Every entry in this file is a machine-learned estimate of what the listed functional would return, not a calculated or measured result. Some random noise has been added.

Method: ML-HSE06; property: pair stabilization energy (energy saved by combining two neutral defects into a neutral complex); structure: Ta substituting for Te and Y at a site normally held by Te on neighbouring sites in monolayer MoTe2; value: 0.5 eV.
The ML-HSE06 data give the defect-defect binding energy for interstitial O directly beside Y occupying one Ga site in GaAs (remark: all defects neutral) as about 0.96 eV.
The entry for the nearest-neighbour configuration of a single Be vacancy and the As-on-Be substitution in wurtzite BeO records the ML-HSE06 neutral complex binding energy as about 8.06 eV.
With ML-HSE06, the pair binding energy (neutral charge states, negative if unbound) for a complex of Cr at a site normally held by Hf and one Pd atom in an interstitial position at nearest-neighbour separation in polar orthorhombic HfO2 is 5.61 eV.
Note on a complex of Cl substituting for O and H on the O sublattice at nearest-neighbour separation in rutile TiO2: binding energy (energy released when two neutral defects form a neutral pair) with ML-HSE06 is 1.7 eV.
